Estimates, from a fitted model

Columns: ML-estimated forbidden gap [eV]; ML-estimated Young modulus [GPa]; ML-estimated rigidity modulus [GPa]; ML-estimated melting point [kelvin]
SrTi₂Zn₂O₇: 3.22, 193, 74, 1653
TiNd3S6: 0.91, 95, 37.4, 1816
MgTe₁.₆W₀.₄O₅: 3.76, 86, 34.2, 1214
Sr₃Dy₂P₄S₁₆: 3.14, 46.6, 18.3, 1227
Ce₈Bi₂S₁₅: 1.37, 83, 32.2, 1811
MgB2S4: 3.74, 83, 32.0, 1113
Al0.9Ga0.1As0.3Sb0.7: 1.51, 82, 33.7, 1278
VLi₂I₃O₁₁: 2.56, 51, 20.5, 726
HgH₄Ca₃SBrN₃: 2.74, 49.7, 19.4, 1041
NdP₂F₁₃: 10.36, 27.3, 11.1, 441
AuO₅Cu₄Cl₄: 1.54, 43.4, 16.6, 737
Pr₄Ti₂CuAg₂O₁₂: 2.00, 151, 58, 1722
NaAl₀.₄Ga₀.₆Sr₂O₅: 4.19, 110, 44.1, 1607
rhombohedral LiErSe₂ [R3̄m, no. 166]: 2.83, 69, 28.2, 1723
NaGeBiS₄: 1.89, 35.7, 14.3, 935
BaTi₀.₉₆Ta₀.₀₄O₃: 3.23, 190, 74, 1895